Machine-learning estimates, not calculations

rock-salt MgO, interstitial Co atom adjacent to the Cr_i defect by estimated HSE06 → binding energy associated with Co_i(+2) + Cr_i(+2) → Co_i–Cr_i(+4) -1.21 eV
bixbyite In2O3, C at a site normally held by O paired with Te occupying one O site at nearest-neighbour distance by estimated HSE06 → fixed-charge binding energy (q = +8) -2.01 eV
wurtzite ZnO in P63mc, Hf in place of one Zn atom next to interstitial N by ML-HSE06 → binding energy with the Fermi level at the valence band's top -1.12 eV
β-Ga2O3, Na_Ga-C_i pair by estimated HSE06 → binding energy (positive if they attract) (Fermi level at the conduction band's bottom) 0.59 eV
ferroelectric orthorhombic HfO2, complex of F on the O site and an extra, interstitial Co atom by surrogate HSE06 → energy released by the reaction F_O(+1) + Co_i(-1) → F_O–Co_i(0) 0.49 eV
tetragonal GeO2, nearest-neighbour pair of substitutional Si on the O site and the Li_Ge substitutional defect by estimated HSE06 → binding energy (positive if they attract) (Li_Ge(-1) + Si_O(+6) → Li_Ge–Si_O(+5)) 7 eV
zinc-blende SiGe, nearest-neighbour configuration of the B_Si substitutional defect and substitutional S on the Ge site, an ordered alloy by ML-estimated HSE06 → fixed-charge binding energy (q = 0) 0.54 eV
hexagonal BN, Re at a B site next to Si at a N site by estimated HSE06 → binding energy (positive if they attract) (Re_B(+1) + Si_N(+1) → Re_B–Si_N(+2)) 1.75 eV
diamond cubic Si in Fd-3m, Bi_Si-Mn_i complex by ML-estimated HSE06 → binding energy with the Fermi level at the conduction band's bottom 0.44 eV
hafnon, HfSiO4, one C atom in place of a host O atom and N on the O sublattice side by side by ML-estimated HSE06 → neutral complex dissociation energy 2.38 eV
monoclinic ZrO2, I on O's site next to Si on O's site by estimated HSE06 → energy lowering upon pairing, I_O(+1) + Si_O(+6) → I_O–Si_O(+7) -0.18 eV
4H-SiC in P63mc, H on Si's site next to P on Si's site by ML-estimated HSE06 → equilibrium binding energy at mid-gap 0.98 eV
wurtzite AlN, nearest-neighbor pair of an Al interstitial and Mn in place of one Al atom by ML-estimated HSE06 → fixed-charge binding energy for Mn_Al(-1) + Al_i(+3) → Mn_Al–Al_i(+2) 3.21 eV
rhombohedral LaAlO3, C on La's site next to Ta on La's site by surrogate HSE06 → binding energy (positive if they attract) (between neutral defects) 2.75 eV
Si2N2O in Cmc21, Ca_Si substitutional defect and F substituting for N on neighbouring sites by ML-estimated HSE06 → fixed-charge binding energy for Ca_Si(-1) + F_N(+2) → Ca_Si–F_N(+1) 3.36 eV
α-quartz SiO2, Nb_Si-P_Si complex by estimated HSE06 → binding energy (positive if they attract) (Nb_Si(0) + P_Si(+1) → Nb_Si–P_Si(+1)) 0.5 eV